Estimates for ideal, clean interfaces

Crystal & Functional & Work of separation [J/m²] \\
\hline
P63/mmc VP(10-10) on R-3m Ti5Al2C3(0001) & surrogate r2SCAN+rVV10 & 3.8 \\